Machine-learning estimates, not calculations

## c-silicon, S_Si–O_Si
ML-HSE06 results
complex binding energy (> 0 is attractive) for O_Si (q = +1) + S_Si (q = +1) → (O_Si–S_Si) (q = +2): 2.55 eV

## hexagonal La2O3 [P-3m1], Ge on La's site next to Sb on La's site
ML-predicted HSE06 results
complex binding energy (> 0 is attractive) for E_F = E_v + E_g/2: 0.35 eV

## 3C-silicon carbide, v_Si–Zn_C
ML-predicted HSE06 results
complex binding energy (> 0 is attractive) for n-type limit, E_F = E_c: 2.5 eV

## monoclinic gallium oxide, K_i–Y_Ga
ML-predicted HSE06 results
complex binding energy (> 0 is attractive) for Y_Ga (q = 0) + K_i (q = +1) → (Y_Ga–K_i) (q = +1): 0.1 eV

## alpha-quartz SiO2 [P3221], Mg on Si's site next to interstitial O
ML-predicted HSE06 results
complex binding energy (> 0 is attractive) for Mg_Si (q = +1) + O_i (q = +1) → (Mg_Si–O_i) (q = +2): 2.57 eV

## diamond-cubic germanium, O_Ge–Cl_Ge
surrogate HSE06 results
complex binding energy (> 0 is attractive) for Cl_Ge (q = +1) + O_Ge (q = 0) → (Cl_Ge–O_Ge) (q = +1): 2.88 eV

## α-Al2O3 [R-3c], Ca on Al's site next to Sn on Al's site
ML-HSE06 results
complex binding energy (> 0 is attractive) for Ca_Al (q = 0) + Sn_Al (q = +1) → (Ca_Al–Sn_Al) (q = +1): 0.29 eV

## hexagonal gallium nitride, Sn_Ga–P_N
ML-predicted HSE06 results
complex binding energy (> 0 is attractive) for neutral pair from neutral constituents: -0.06 eV

## HfZrO4 (HZO) [Pc, no. 7], Be_i–F_O, an ordered alloy
surrogate HSE06 results
complex binding energy (> 0 is attractive) for F_O (q = +1) + Be_i (q = +2) → (F_O–Be_i) (q = +3): -0.31 eV

## monoclinic zirconia [P21/c, no. 14], S_O–Mg_Zr
ML-predicted HSE06 results
complex binding energy (> 0 is attractive) for Fermi level at the host's own trapped hole's level: 2.74 eV

## 2H-molybdenum disulfide, Mn_i–Ti_Mo
ML-HSE06 results
complex binding energy (> 0 is attractive) for p-type limit, E_F = E_v: 1.34 eV

## ferroelectric orthorhombic hafnium oxide, Mn_i–Ti_Hf
ML-estimated HSE06 results
complex binding energy (> 0 is attractive) for Ti_Hf (q = 0) + Mn_i (q = 0) → (Ti_Hf–Mn_i) (q = 0): 0.78 eV

## InGaZnO4 [P2/m], Na on In's site next to Y on Zn's site, an ordered alloy
surrogate HSE06 results
complex binding energy (> 0 is attractive) for Na_In (q = 0) + Y_Zn (q = +1) → (Na_In–Y_Zn) (q = +1): 0.26 eV